Estimates, from a fitted model

# ML-estimated shear wave velocity [km/s]; ML-estimated highest optical phonon frequency [cm-1]
NiGeSb2: 2.45, 250
Sr5Ga2Tl6: 1.56, 150
Ag2Se0.9Te0.1 (P212121): 1.24, 201
Sb0.08Ge0.92Te: 1.85, 168
Ta2CS: 2.89, 648
SrH4SO6: 2.33, 2885
Mg3RbZnP3: 3.07, 361
Ca0.92Sn2.84Sb9.16Rh4: 2.42, 237
EuHg1.9Zn0.1P2: 1.82, 281